# A fitted model's guesses for materials that may not exist (not simulated directly)

crystal  symmetry  case  method  remark  result
Sc2OsCu3Bi3  No. 35  -  ML-DFT-r2SCAN  -  shear modulus 40.0 GPa
Gd3YO6  R-3  -  ML-r2SCAN+rVV10  -  bulk modulus 146 GPa
Ra3Sr4O7  Cmc21  (100) surface, from the bulk band edges  ML-DFT-r2SCAN  -  ionization potential 3.05 eV
amorphous Mg61Hf25Ta14 oxide  -  -  ML-r2SCAN+rVV10  a learned potential made the glass  density 6.15 g/cm³
BaTiO3/NaSbO3 heterostructure on YAl0.5Sc0.5O3(001)  -  -  an ML model of a dielectric-dependent hybrid+SOC  this method failed a lab check  electron barrier from the first layer into the second -0.85 eV
Ag4SiO4(111) [P42/n]/Ca2GeO4(100) [Pnma] interface  -  -  ML-r2SCAN+rVV10 with HSE06 band edges  -  valence offset (film less substrate) 1.33 eV
Mg2Sn3Pd2S10  No. 1  -  ML-DFT-r2SCAN  -  energy of formation -0.70 eV per atom
Y4ZnAl(001) surface  No. 123  -  ML-DFT-r2SCAN  -  work function 3.54 eV
Ir(111)/TaB(101)  -  -  ML-r2SCAN+rVV10  this method failed a lab check  work of separation 5.01 J/m²
Y2AgAl3  No. 8  -  ML-DFT-r2SCAN  -  plasma frequency 3.25 eV
DyCoC  P42/mmc  (103) surface  ML-DFT-r2SCAN  -  work function 3.44 eV
Na2Ca(H2As2O7)2·2H2O  No. 2  -  ML-DFT-r2SCAN  -  static permittivity 6.25
SrRhSn  C2/m  -  ML-DFT-r2SCAN  -  plasma frequency 3.13 eV
amorphous Si-Ta-O-N (cation ratio Si:Ta = 59:41, N/(N+O) = 0.14)  -  -  an ML model of a learned potential  -  density 4.38 g/cm³
NH4NaPO3F·H2O  No. 7  -  ML-DFT-HSE06  -  predicted band gap 6.98 eV
PdGeS3  C2/m  Ni on Pd's site  an ML model of the study of a defect (r2SCAN+rVV10, against HSE06's band edges)  further charges may be stable  defect's formation energy in mid-gap, under the growth that favours it 0.47 eV
LuB3O6  No. 161  -  ML-DFT-r2SCAN  without LO-TO splitting  top optical phonon 1490 cm⁻¹
Na2HfSeS2  No. 5  -  ML-DFT-r2SCAN  -  predicted band gap 2.21 eV
PdZn in contact with Ge(111)  -  -  ML-DFT-r2SCAN  -  interface energy 0.71 J/m²
amorphous Sn0.9Hf0.1O1.22N0.52 on GaN  -  -  ML-r2SCAN with hybrid band edges  a learned potential made the glass; this method failed a lab check  electron barrier -0.66 eV
Al8InSi2  No. 12  -  ML-DFT-r2SCAN  -  energy of formation 0.13 eV per atom
Rb2GeTeO6(0001) surface  No. 146  -  ML-DFT-r2SCAN  -  ionization potential 3.69 eV
TiSF2  No. 2  -  ML-r2SCAN+rVV10  -  predicted band gap 0.46 eV
H7N19OF8  No. 15  -  ML-r2SCAN+rVV10  -  mean electron mass 9.6 electron masses
Bi3S4Cl  P21/m  at 300 K  ML-r2SCAN+rVV10  -  isotopically pure lattice thermal conductivity 1.06 W/(m K)
InAs0.125P0.875/In0.0625Al0.3125Ga0.625As on GaAs(001)  -  -  ML-HSE06+SOC  this method failed a lab check  hole barrier from the first layer into the second -0.05 eV
CaZnC6(10-11) surface  No. 191  -  ML-r2SCAN+D4  -  work function 3.49 eV
Hf2Ni3Cu4  No. 12  -  ML-DFT-r2SCAN  -  plasma frequency 3.74 eV
Mo(100) surface  No. 217  -  ML-RPBE  -  adsorption energy of O by RPBE -1.65 eV
Ca4LaTe5  No. 139  -  ML-DFT-r2SCAN  -  predicted band gap 0.00 eV
amorphous Fe–Co–Ti–B (39 at.% Fe, 16 at.% Co, 15 at.% Ti and 30 at.% B)  -  -  ML-DFT-r2SCAN  a learned potential made the glass; the modulus is about 15% above a fully relaxed glass's  Young's modulus 193 GPa
Mo2N  Pbcn  -  ML-DFT (LDA)  -  energy of formation -0.46 eV per atom